Estimated by a model fitted to DFT

| crystal | theory | remark | work of separation [J/m²] |
|---|---|---|---|
| Pm-3m LuPd(110) on I222 Ag2BaSnS4(001) | surrogate r2SCAN+rVV10 | this method failed a lab check: work of separation | 1.92 |
| Fm-3m SrSe(100) with a Cmcm CaPtO3(011) overlayer | surrogate r2SCAN+rVV10 | - | 1.18 |
| I4/mmm SnF4(001) with a P4/nmm ZrS(001) overlayer | surrogate r2SCAN+rVV10 | this method failed a lab check: work of separation | 1.26 |
| Fm-3m YB12(100) with a Pm-3m TiIr3(100) overlayer | surrogate r2SCAN+rVV10 | - | 5.81 |
| Fe(110) coating on Al-terminated 211 MAX-structured Ta2AlC(0001) | surrogate r2SCAN+rVV10 | this method has passed no lab check, and failed one on pairs that react | 3.74 |
| Ca(111) coating on fluorite-structured PbF2(111) | surrogate r2SCAN+rVV10 | this method failed a lab check: a work of adhesion's change between two substrates | 1.06 |
| Zr(0001) coating on Ta-terminated ε-Fe2N-structured Ta2N(10−11) | surrogate r2SCAN+rVV10 | this method has passed no lab check, and failed one on pairs that react | 4.48 |
| I4/m Nb5Te4(110) with a P6_3/mmc AuSn(0001) overlayer | surrogate r2SCAN+rVV10 | - | 1.11 |
| Pm-3m TlBr(110) with an I4_1/amd Sn(110) overlayer | surrogate r2SCAN+rVV10 | this method failed a lab check: work of separation | 0.42 |
| Fd-3m HfMo2(100) on Fd-3m ZrW2(100) | surrogate r2SCAN+rVV10 | - | 7.16 |
| Pm-3m TiRu(100) with a Pm-3m Sr3SnO(110) overlayer | surrogate r2SCAN+rVV10 | - | 1.74 |
| Pbcm TlF(001) with a R-3c AlF3(10-14) overlayer | surrogate r2SCAN+rVV10 | - | 0.38 |
| R3m GeTe(11-20) with a Pnma Ru2Si(010) overlayer | surrogate r2SCAN+rVV10 | this method failed a lab check: work of separation | 2.45 |
| Ga(010) on NbSi2(11−21) (C40 structure) | surrogate r2SCAN+rVV10 | this method has passed no lab check, and failed one on pairs that react | 2.29 |
| I4/mmm Ba2SnO4(001) with a Pm-3m TiIr3(110) overlayer | surrogate r2SCAN+rVV10 | this method failed a lab check: work of separation | 1.09 |
| Fm-3m SrO(100) with a P4/nmm TaMoN(001) overlayer | surrogate r2SCAN+rVV10 | this method failed a lab check: work of separation | 0.81 |
| Ce(001) coating on B-terminated aluminium diboride-structured NbB2(0001) | surrogate r2SCAN+rVV10 | this method has passed no lab check, and failed one on pairs that react | 4.51 |
| Cc Cu2SiS3(010) with an Ama2 Sr2GeSe4(100) overlayer | surrogate r2SCAN+rVV10 | - | 0.56 |
| Pm-3m TiRe(111) with a Fm-3m LuS(100) overlayer | surrogate r2SCAN+rVV10 | - | 2.9 |
| P4_2/mnm TaO2(100) with an I4/m Hf5Te4(110) overlayer | surrogate r2SCAN+rVV10 | - | 0.91 |
| R-3c TeO3(10-11) with a Fm-3m HfN(100) overlayer | surrogate r2SCAN+rVV10 | this method failed a lab check: work of separation | 6.27 |
| P6_3/mmc Ho(0001) with a Pmmn RuB2(001) overlayer | surrogate r2SCAN+rVV10 | - | 4.28 |
| Fm-3m Ir(111) on Fm-3m Au(111) | surrogate r2SCAN+rVV10 | - | 3.26 |
| Fm-3m Co2MnSi(110) on R3m BaTiO3(11-20) | surrogate r2SCAN+rVV10 | this method failed a lab check: work of separation | 1.36 |